crystalline Zr3NbN4 on amorphous ZrO2 was studied in ML-r²SCAN (remark: a learned potential made the glass; this method failed a lab check), where its metal gate effective work function equals 3.5 eV.
monolayer InSe on V(110) was studied in ML-r2SCAN+rVV10 with HSE06 band edges (remark: this method failed a lab check), where its φBn equals 0.9 eV.
melt-quenched amorphous Si₀.₈₂Sr₀.₁₈O₀.₅₇₆N₀.₈₂₉ was studied in ML-r2SCAN with HSE06's shift (remark: a learned potential made the glass; this method failed a lab check), where its estimated Tauc gap energy ET equals 4.8 eV.
Within an ML model of the study of adsorption in HSE06 (starting from r2SCAN's structures), a Co₈Al₇(001) slab (I4/mmm) is found to have an E_ads(H) from HSE06 of -0.7 eV.